formula	method	remark	Schottky barrier to the conduction band [eV]
LaZn in contact with c-BN(110)	ML-r²SCAN with HSE06 band edges	this method failed a lab check	2.56
Ni2Ga3 in contact with BAs(001)	ML-r²SCAN with HSE06 band edges	this method failed a lab check	1.38
Sb in contact with AlGaN2(000-1)	ML-r²SCAN with HSE06 band edges	this method failed a lab check	1.95
Ir2Si in contact with diamond(110)	ML-r²SCAN with HSE06 band edges	this method failed a lab check	4.48
PdCu in contact with CdS(000-1)	ML-r²SCAN with HSE06 band edges	this method failed a lab check	0.44
Ti3Pt5 in contact with Si(111)	ML-r²SCAN with HSE06 band edges	this method failed a lab check	0.61
Ho in contact with 3C-SiC(001)	ML-r²SCAN with HSE06 band edges	this method failed a lab check; 4f levels left out	0.42
V2H in contact with AlN(000-1)	ML-r²SCAN with HSE06 band edges	this method failed a lab check	2.19
La2Sn5 in contact with AlN(000-1)	ML-r²SCAN with HSE06 band edges	this method failed a lab check	2.97
GdSi on 3C-SiC(001)	ML-r²SCAN with HSE06 band edges	this method failed a lab check; 4f levels left out	0.46
Ni2B in contact with CdZnTe2(110)	ML-r²SCAN with HSE06 band edges	this method failed a lab check	0.50
Sc2Pt in contact with β-Ga2O3(001)	ML-r²SCAN with HSE06 band edges	this method failed a lab check	-0.12
LuB2 on diamond(001)	ML-r²SCAN with HSE06 band edges	this method failed a lab check	4.22
Bi in contact with ZnO(000-1)	ML-r²SCAN with HSE06 band edges	this method failed a lab check	0.77
YRh5 in contact with Si(001), with interfacial Hf	ML-r²SCAN with HSE06 band edges	this method failed a lab check	0.48
Rh2Sn in contact with ZnO(0001)	ML-r²SCAN with HSE06 band edges	this method failed a lab check	-0.04
YGe in contact with AlGaAs2(001)	ML-r²SCAN with HSE06 band edges	this method failed a lab check	0.63
TiCu2Al in contact with CdZnTe2(110)	ML-r²SCAN with HSE06 band edges	this method failed a lab check	0.40
Zr3Ir in contact with ZnS(110)	ML-r²SCAN with HSE06 band edges	this method failed a lab check	0.97
YNi5 in contact with 3C-SiC(001)	ML-r²SCAN with HSE06 band edges	this method failed a lab check	0.58
CaPb3 in contact with InAlAs2(001)	ML-r²SCAN with HSE06 band edges	this method failed a lab check	0.35
ZrCr2 on c-BN(110)	ML-r²SCAN with HSE06 band edges	this method failed a lab check	3.05
NbH2 in contact with ZnO(0001)	ML-r²SCAN with HSE06 band edges	this method failed a lab check	-0.15
ZrTe3 in contact with GaN(10-10)	ML-r²SCAN with HSE06 band edges	this method failed a lab check	0.96